Estimates from a network trained on simulations for real and hypothetical materials.

ML-r2SCAN shifted to the HSE06 gap run on ZnGa4P4S (R3m) finished: real refractive index (589 nm) = 3.07
ML-r2SCAN meta-GGA run on Ru6PdCu8Hf5 (Pbam) finished: ρλ product along the best axis = 12.2 ×10⁻¹⁶ Ω m²
ML-r2SCAN meta-GGA run on RhIrNi16Cu2GaLa2 (R3m) finished: interband contribution to ε2 at 1.5 eV = 32.9
ML-r2SCAN with spin–orbit coupling run on N10H10F2O6 (P-1) finished: VB spin splitting = 0.00 meV
ML-r2SCAN meta-GGA run on PdWV6 (Pm-3) finished: real part of the dielectric function at 633 nm = -11.1
ML-r2SCAN meta-GGA run on Ni2GaCr2Mn2Sc (Cm) finished: atomic volume = 14.0 Å3/atom
ML-r2SCAN meta-GGA run on Sc2Ba2S5 (Pbca), 300 K finished: percentage share of four-phonon interactions in the scattering of heat-conducting phonons = 5.19
ML-DD-r2SCANH with spin-orbit coupling run on TiO4 (P-43n) finished: smallest vertical gap relative to the band gap Eg, both from DD-r2SCANH = 0.022 eV